Learned estimates of DFT results (not simulated directly).

With ML-r2SCAN meta-GGA, we obtain for Mg6Li2K5Si2As9 (space group Ibam) (temperature: 300) a direction-averaged phonon thermal conductivity of the isotopically pure crystal at 300 K from the Boltzmann transport equation with r2SCAN of 1.3 W/m·K. With ML-r2SCAN+rVV10, we obtain for the P2/c InNbO4(010)/F-43m ZnS(110) interface (remark: this method failed a lab check) an ideal work of separation (W_sep) of 0.8 J m⁻². With ML-r2SCAN meta-GGA, we obtain for Mn dissolved in Ni at 450 K a free energy of grain boundary segregation of -0.2 eV. With ML-r2SCAN meta-GGA, we obtain for In7ScTe3S15 (space group Pccn) an estimated energy gap of 1.3 eV. Calculations on amorphous As33Te61Se6 with ML-r2SCAN+rVV10 (remark: a learned potential made the glass) yield a ρ of 5.4 g/cm^3. Calculations on Li substituting for Y (Li(Y)) in YLa3O6 (space group R-3) (Δμ at the growth limit of lowest defect ΔH_f) with ML-r2SCAN with HSE06 band edges (remark: further charges may be stable) yield a formation energy for E_F in the middle of the band gap of 0.5 eV. With ML-r2SCAN meta-GGA, we obtain for a dilute Ni solute in Al (space group Fm-3m) an enthalpy of solution from the pure element of -0.9 eV. Calculations on a-Se0.7Si0.11Ag0.1Sb0.09 with ML-r2SCAN+rVV10 (remark: a learned potential made the glass) yield an elastic modulus (E) of 19 GPa. With ML-r2SCAN+rVV10, we obtain for the Cmce BaSiN2(010)/Aea2 Si2CN4(100) interface (remark: this method failed a lab check) an ideal work of separation (W_sep) of 0.8 J m⁻². With ML-r2SCAN meta-GGA, we obtain for Co4RbK3As4 (space group F-43m) a bulk modulus of 33 GPa. With an ML model of the study of a defect (r2SCAN, against HSE06's band edges), we obtain for H in an interstitial position (H(i)) in Mg3HfYP5O19 (space group P1) (remark: further charges may be stable) a defect formation energy E_f (E_F at midgap, most favorable chemical potentials) of 1.3 eV. Calculations on the I4/mmm CaO2(001)/I4/m Hf5Te4(110) interface with ML-r2SCAN+rVV10 (remark: this method failed a lab check) yield an ideal work of separation (W_sep) of 3.7 J m⁻².